Estimated by a model fitted to DFT

zinc-blende gallium monoarsenide, diffusion of interstitial Pd, neutral
functional: ML-estimated HSE
migration barrier: 0.35 eV